About these data: all values are estimated by a machine-learned model of the named method and are neither calculated nor measured. Some random noise has been added.

Q: What is the surrogate HSE06 binding energy for one S atom in an interstitial position directly beside a single Sc atom replacing Ga in β-Ga2O3 (remark: all defects neutral)? A: 0.64 eV.
Method: surrogate HSE06; property: binding energy; structure: one Cl atom in an interstitial position adjacent to an interstitial Mn atom in rock-salt MgO (remark: all defects neutral); value: about 7.0 eV.
The table lists the surrogate HSE06 binding energy (drop in energy from two distant neutral defects to one neutral pair) for Te on the S sublattice in the first coordination shell of Mg substituting for W in monolayer WS2 as about 0.47 eV.
The entry for a single Fe interstitial and one Ti atom in an interstitial position side by side in θ-Al2O3 records the surrogate HSE06 pair binding energy (energy of the isolated neutral defects minus that of the neutral pair) as 2.15 eV.
